These calculated values have been blurred a little, so none is exact

1. polar orthorhombic HfO2, nearest-neighbor pair of a Ta_Hf substitution and N in place of one O atom: approximate HSE06 binding energy (positive if they attract) (N_O(+1) + Ta_Hf(+1) → N_O–Ta_Hf(+2)) -0.38 eV
2. wurtzite AlN, Hf_Al-Zr_Al pair: approximate HSE06 defect-pair binding energy for Hf_Al(+1) + Zr_Al(0) → Hf_Al–Zr_Al(+1) 0.48 eV